## hexagonal Ba4Bi2O9 in P63/mmc, V(O)^× center
ML-r2SCAN+rVV10 results
change of the net moment by a vacancy: -0.001 μB

## tetragonal Mn11Ge4O18S in I4/mmm
ML-DFT (r2SCAN) results
density: 4.88 g/cm³

## orthorhombic FeSe2 (iron diselenide) in Pnnm, at 300 kelvin
ML-DFT (r2SCAN) results
four phonon percent of heat carrying phonons scattering: 4.14

## monoclinic ZnSn2SiO5 in P21/c
ML-r2SCAN+rVV10 results
volume: 14.9 Å³/atom

## monoclinic Cs2BaTi3Ga3O12 in P2/c, at 300 kelvin
ML-r2SCAN+U results
isochoric heat capacity: 1.96 MJ/(m³ K)

## monoclinic InGaSeO in P21/c
ML-r2SCAN+rVV10 shifted to the HSE06 gap results
refractive index at 589 nm (along c): 3.03

## trigonal MgAuAl2Si in P3m1
ML-DFT (r2SCAN) results
Debye temperature: 345 K

## rhombohedral Mg3GaB6PO12 in R3m
ML-DFT (r2SCAN) results
mean longitudinal polar phonon: 92.0 meV

## trigonal CaB2C2 in P321, at 300 kelvin
ML-DFT (r2SCAN) results
median lifetime (heat carriers): 6.3 ps

## triclinic Li6Mg3Ge3Te2Se4S6 in P-1
ML-r2SCAN shifted to the HSE06 gap results
birefringence at 589 nm: 0.139

## film of monoclinic Nb2Se(001) on monoclinic Ta2Te3(20-1), fit 2
ML-r2SCAN+rVV10 results
contact potential: -1.15 eV

## orthorhombic HgCaSi2 in Amm2
ML-DFT (r2SCAN) results
highest plasma frequency: 4.73 eV

## monoclinic Ge(TeO3)2 in P21/c, Sb(Te) center, growth conditions giving the lowest defect formation energy
ML-r2SCAN with HSE06 band edges results
remark: further charges may be stable
formation energy with Fermi level at valence band top (charge +2): 0.20 eV

## monoclinic PCoO3 in C2/c
ML-r2SCAN+U results
zero point energy: 89 meV/atom

## TiV3O9 in Cc
ML-r2SCAN+U results
zero point energy: 72.7 meV/atom

## Na(110) on ScPO4(100) (zircon structure)
ML-r2SCAN+rVV10 results
spacing: 1.82 Å